ML-r2SCAN+rVV10 with HSE06 band edges predicts that the ZrC(100)–ML MoSe2 interface (remark: this method failed a lab check) has an n-type Schottky barrier height of 0.34 eV.

ML-r2SCAN+rVV10 with HSE06 band edges gives the Sb(01-12)–ML PbI2 interface (remark: this method failed a lab check) an n-type Schottky barrier height of -0.01 eV.

ML-r2SCAN+rVV10 with HSE06 band edges gives the Sb(0001)–ML MoS2 interface (remark: this method failed a lab check) an n-type Schottky barrier height of 0.21 eV.

ML-r2SCAN+rVV10 with HSE06 band edges gives the Ru(11-20)–ML WSi2N4 interface (remark: this method failed a lab check) an n-type Schottky barrier height of 0.57 eV.